Surrogate-model predictions

According to surrogate r2SCAN+rVV10, rhombohedral LiPb(101̄1)/tetragonal Ni₂B(211) has a work per unit area to separate the interface into two free surfaces of 2.21 J m⁻².

At the surrogate r2SCAN+rVV10 level, cubic NdTe(100)/cubic Al(100) shows a work per unit area to separate the interface into two free surfaces of 1.23 J m⁻².

At the surrogate r2SCAN+rVV10 level, P63/mmc Cr2AlC(0001) on P-4m2 InGaAs2(100) [zincblende (110)] (remark: this method failed a lab check: work of separation) shows a work per unit area to separate the interface into two free surfaces of 2.93 J m⁻².

At the surrogate r2SCAN+rVV10 level, cubic Yb(100)/cubic Al(100) shows a work per unit area to separate the interface into two free surfaces of 1.94 J m⁻².